Estimated by a model fitted to DFT

We ran estimated r²SCAN+rVV10 on P6₃/mmc Tc(0001)/Pnma GdScO₃(110) (remark: this method failed a lab check: work of separation) and found that its work of separation per unit area is 1.65 J m⁻².

We ran estimated r²SCAN+rVV10 on Fm3̄m MgO(100)/I4̄2d MgGeP₂(001) and found that its work of separation per unit area is 0.35 J m⁻².

We ran estimated r²SCAN+rVV10 on P4/mbm V₃B₂(100)/Ibam SiSe₂(110) (remark: this method failed a lab check: work of separation) and found that its work of separation per unit area is 2.1 J m⁻².

We ran estimated r²SCAN+rVV10 on Cmcm SrSn(010)/Fm3̄m Ag(100) and found that its work of separation per unit area is 1.16 J m⁻².

When I4/mmm Pt₂Si(101)/P6₃/mmc Tb(101̄1) is calculated with estimated r²SCAN+rVV10, the work of separation per unit area is 3.72 J m⁻².

We ran estimated r²SCAN+rVV10 on I4/mcm Mo₂B(001)/Pnma Co₂Si(100) and found that its work of separation per unit area is 5.39 J m⁻².

When F4̄3m ZnSe(110)/Fm3̄m Mg₂Ge(110) is calculated with estimated r²SCAN+rVV10, the work of separation per unit area is 0.69 J m⁻².

We ran estimated r²SCAN+rVV10 on F4̄3m AlP(100)/P4/nmm LaOCl(001) and found that its work of separation per unit area is 0.35 J m⁻².

We ran estimated r²SCAN+rVV10 on Ca(111) bonded to Nb-terminated NbB₂(0001) (remark: this method has passed no lab check, and failed one on pairs that react) and found that its interface separation energy is 2.15 J m⁻².

When I-42m Cu2ZnGeSe4(001) on C2/c Ba2ZnO3(001) is calculated with estimated r²SCAN+rVV10, the work of separation per unit area is 0.77 J m⁻².

We ran estimated r²SCAN+rVV10 on P6₃/mmc K₃Bi(0001)/P2₁3 FeSi(100) and found that its work of separation per unit area is 0.86 J m⁻².

When Fm3̄m ZrN(100)/Pnma BaCl₂(100) is calculated with estimated r²SCAN+rVV10 (remark: this method failed a lab check: work of separation), the work of separation per unit area is 0.59 J m⁻².

When Cmc2₁ Mg₂PN₃(100)/P2₁/c HfO₂(111̄) is calculated with estimated r²SCAN+rVV10, the work of separation per unit area is 1.2 J m⁻².

We ran estimated r²SCAN+rVV10 on Pm-3m LiTl(110) on Pm-3m YPt3(100) and found that its work of separation per unit area is 3 J m⁻².

We ran estimated r²SCAN+rVV10 on P63/mmc Nb4AlC3(0001) on P-3m1 CaMg2As2(0001) (remark: this method failed a lab check: work of separation) and found that its work of separation per unit area is 1.82 J m⁻².

When I4/mcm Hf₂Ge(211)/P6/mmm TiB₂(101̄2) is calculated with estimated r²SCAN+rVV10, the work of separation per unit area is 4.33 J m⁻².